{"compound": "Zn2Si2As3P", "space_group": "No. 5", "system": "Cu on the Zn site, growth conditions most conducive to defect formation", "method": "ML-r2SCAN with HSE06 band edges", "remark": "further charges may be stable", "formation energy with Fermi level in mid gap [eV]": 0.09}
{"compound": "SrLa2O4", "space_group": "No. 227", "system": "Ca on the La site, growth conditions most conducive to defect formation", "method": "ML-r2SCAN with HSE06 band edges", "remark": "further charges may be stable", "formation energy with Fermi level in mid gap [eV]": 0.13}
{"compound": "Ba2SiSe4", "space_group": "No. 11", "system": "K on the Ba site, growth conditions most conducive to defect formation", "method": "ML-r2SCAN+rVV10 with HSE06 band edges", "remark": "further charges may be stable", "formation energy with Fermi level in mid gap [eV]": -0.65}
{"compound": "Ba3Sc4O9", "space_group": "No. 166", "system": "N on the O site, growth conditions most conducive to defect formation", "method": "ML-r2SCAN with HSE06 band edges", "remark": "further charges may be stable", "formation energy with Fermi level in mid gap [eV]": 1.52}
{"compound": "LiTaN2", "space_group": "No. 166", "system": "B on the N site, growth conditions most conducive to defect formation", "method": "ML-r2SCAN with HSE06 band edges", "remark": "further charges may be stable", "formation energy with Fermi level in mid gap [eV]": 2.74}
{"compound": "KAgZrTe3", "space_group": "No. 11", "system": "interstitial Te, growth conditions most conducive to defect formation", "method": "ML-r2SCAN+rVV10 with HSE06 band edges", "remark": "further charges may be stable", "formation energy with Fermi level in mid gap [eV]": 1.55}
{"compound": "GaAs (gallium arsenide)", "space_group": "No. 216", "system": "Zn on the Ga site, growth conditions most conducive to defect formation", "method": "ML-r2SCAN with HSE06 band edges", "remark": "further charges may be stable", "formation energy with Fermi level in mid gap [eV]": -0.19}
{"compound": "In4SnO7", "space_group": "Pmn21", "system": "Tm on Sn's site, in the growth that favours it most", "method": "ML-r2SCAN with HSE06 band edges", "remark": "further charges may be stable", "formation energy with Fermi level in mid gap [eV]": 0.77}
{"compound": "ScLaO3", "space_group": "No. 148", "system": "Sc-on-La antisite, growth conditions most conducive to defect formation", "method": "ML-r2SCAN with HSE06 band edges", "remark": "further charges may be stable", "formation energy with Fermi level in mid gap [eV]": 0.75}
{"compound": "LaYO3", "space_group": "Pnma", "system": "Mg on Y's site, in the growth that favours it most", "method": "ML-r2SCAN with HSE06 band edges", "remark": "further charges may be stable", "formation energy with Fermi level in mid gap [eV]": -0.64}
{"compound": "CdGeAs2 (cadmium germanium arsenide)", "space_group": "No. 122", "system": "Ce on the Cd site, growth conditions most conducive to defect formation", "method": "ML-r2SCAN with HSE06 band edges", "remark": "further charges may be stable", "formation energy with Fermi level in mid gap [eV]": 1.92}
{"compound": "KBi3As4S9", "space_group": "No. 146", "system": "Sn on the Bi site", "method": "an ML model of the study of a defect (r2SCAN+rVV10, against HSE06's band edges)", "remark": "further charges may be stable", "defect's formation energy in mid-gap, under the growth that favours it [eV]": 0.22}
{"compound": "BaNbSbO6", "space_group": "P-31c", "system": "N on O's site, in the growth that favours it most", "method": "ML-r2SCAN with HSE06 band edges", "remark": "further charges may be stable", "formation energy with Fermi level in mid gap [eV]": 3.69}
{"compound": "Hf3GeO8", "space_group": "I-42m", "system": "Tb on Hf's site, in the growth that favours it most", "method": "ML-r2SCAN with HSE06 band edges", "remark": "further charges may be stable", "formation energy with Fermi level in mid gap [eV]": -0.48}
{"compound": "K2Sn(AsO4)2", "space_group": "No. 147", "system": "interstitial O, growth conditions most conducive to defect formation", "method": "ML-r2SCAN with HSE06 band edges", "remark": "further charges may be stable", "formation energy with Fermi level in mid gap [eV]": 2.73}
{"compound": "BiAlWO6", "space_group": "Pna21", "system": "N on O's site", "method": "an ML model of the study of a defect (r2SCAN, against HSE06's band edges)", "remark": "further charges may be stable", "defect's formation energy in mid-gap, under the growth that favours it [eV]": 2.62}
{"compound": "Al9In4Ga3As15P", "space_group": "No. 194", "system": "In-on-Al antisite, growth conditions most conducive to defect formation", "method": "ML-r2SCAN+rVV10 with HSE06 band edges", "remark": "further charges may be stable", "formation energy with Fermi level in mid gap [eV]": -0.02}
{"compound": "Sn2P2Se6 (tin selenohypodiphosphate)", "space_group": "No. 14", "system": "Au on the Se site, growth conditions most conducive to defect formation", "method": "ML-r2SCAN+rVV10 with HSE06 band edges", "remark": "further charges may be stable", "formation energy with Fermi level in mid gap [eV]": 0.93}
{"compound": "Ag2MgSiSe3S", "space_group": "Cm", "system": "Co on Ag's site, in the growth that favours it most", "method": "ML-r2SCAN with HSE06 band edges", "remark": "further charges may be stable", "formation energy with Fermi level in mid gap [eV]": 0.89}
{"compound": "CdSnSbP", "space_group": "Cc", "system": "C on Sb's site, in the growth that favours it most", "method": "ML-r2SCAN+rVV10 with HSE06 band edges", "remark": "further charges may be stable", "formation energy with Fermi level in mid gap [eV]": 3.07}
{"compound": "ZnInAsS", "space_group": "No. 160", "system": "Zn-on-In antisite, growth conditions most conducive to defect formation", "method": "ML-r2SCAN+rVV10 with HSE06 band edges", "remark": "further charges may be stable", "formation energy with Fermi level in mid gap [eV]": 0.14}
{"compound": "GaTeI", "space_group": "No. 58", "system": "Te-on-I antisite, growth conditions most conducive to defect formation", "method": "ML-r2SCAN+rVV10 with HSE06 band edges", "remark": "further charges may be stable", "formation energy with Fermi level in mid gap [eV]": 0.72}
{"compound": "Cs2Li2CuGaS4", "space_group": "No. 72", "system": "missing Li atom, growth conditions most conducive to defect formation", "method": "ML-r2SCAN with HSE06 band edges", "remark": "further charges may be stable", "formation energy with Fermi level in mid gap [eV]": -0.25}
{"compound": "Ag3AsS3 (silver thioarsenite)", "space_group": "No. 198", "system": "S-on-As antisite, growth conditions most conducive to defect formation", "method": "ML-r2SCAN with HSE06 band edges", "remark": "further charges may be stable", "formation energy with Fermi level in mid gap [eV]": 1.23}
{"compound": "SrCu2GeS4", "space_group": "No. 154", "system": "As on the Ge site, growth conditions most conducive to defect formation", "method": "ML-r2SCAN with HSE06 band edges", "remark": "further charges may be stable", "formation energy with Fermi level in mid gap [eV]": 1.27}
{"compound": "Ga5Al5Sb8As2", "space_group": "No. 3", "system": "missing Sb atom, growth conditions most conducive to defect formation", "method": "ML-r2SCAN+rVV10 with HSE06 band edges", "remark": "further charges may be stable", "formation energy with Fermi level in mid gap [eV]": 2.57}
{"compound": "Tb2S3", "space_group": "Pnma", "system": "Y on Tb's site, in the growth that favours it most", "method": "ML-r2SCAN with HSE06 band edges", "remark": "further charges may be stable", "formation energy with Fermi level in mid gap [eV]": -0.02}
{"compound": "NaGa(NH2)4 (sodium tetraamidogallate)", "space_group": "No. 2", "system": "Mg on the Na site, growth conditions most conducive to defect formation", "method": "ML-r2SCAN with HSE06 band edges", "remark": "further charges may be stable", "formation energy with Fermi level in mid gap [eV]": 0.57}
{"compound": "La3YV4O16", "space_group": "No. 9", "system": "Si on the vanadium site, growth conditions most conducive to defect formation", "method": "ML-r2SCAN with HSE06 band edges", "remark": "further charges may be stable", "formation energy with Fermi level in mid gap [eV]": 0.45}
{"compound": "Y2Si2O7 (yttrium disilicate)", "space_group": "No. 12", "system": "Pd on the Y site, growth conditions most conducive to defect formation", "method": "ML-r2SCAN with HSE06 band edges", "remark": "further charges may be stable", "formation energy with Fermi level in mid gap [eV]": 1.67}
{"compound": "ZnSiAsP", "space_group": "I212121", "system": "Se on As's site, in the growth that favours it most", "method": "ML-r2SCAN with HSE06 band edges", "remark": "further charges may be stable", "formation energy with Fermi level in mid gap [eV]": 0.71}
{"compound": "BaSb2O6 (barium antimonate)", "space_group": "No. 162", "system": "C on the Sb site, growth conditions most conducive to defect formation", "method": "ML-r2SCAN with HSE06 band edges", "remark": "further charges may be stable", "formation energy with Fermi level in mid gap [eV]": 3.40}